At the ML-r2SCAN+rVV10 level, cubic GaAs(110) covered by cubic Hg$_3$S$_2$Cl$_2$(100) (remark: this method failed a lab check) shows a W$_{sep}$ of 0.8 J/m².

At the ML-r2SCAN level, Rh$_2$Au$_2$Hg$_2$Cd$_3$ (Cmmm, No. 65) shows an estimated E$_{gap}$ of 0.0 eV.

At the ML-r2SCAN+rVV10 level, a two-layer Sb$_4$Te$_3$S$_3$ slab (remark: this method failed a lab check) shows a work of separation W$_{sep}$ of 0.30 J/m².

According to ML-HSE06 + SOC, the GaAs$_{1-x}$P$_x$ (x = 0.0625)–In$_{0.3125}$Al$_{0.6875}$As$_{0.6875}$P$_{0.3125}$ heterointerface, coherently strained to (001)-oriented AlAs (remark: this method failed a lab check) has an E$_v$(first layer) - E$_v$(second layer) of 0.4 eV.

At the ML-r2SCAN level, the interchange of one O atom and one Cu atom in K$_7$Cu$_3$O$_8$ (P$\bar{1}$, No. 2) (charge: 0) shows a ΔE for site exchange of a nearby atom pair of 2.9 eV.

At the ML-r2SCAN level, Ti$_7$Ru$_7$W$_3$Au$_3$ (C222$_1$, No. 20) shows a formation energy of -0.4 eV atom⁻¹.

At the ML-r2SCAN+rVV10 level, Cs$_3$InTe$_3$ (C2/m, No. 12) shows a hole effective mass m$_p$* of 2.8 m₀.

According to ML-r2SCAN+rVV10, Sr2V3Cu3SnO14 (P21) has an estimated E$_{gap}$ of 0.6 eV.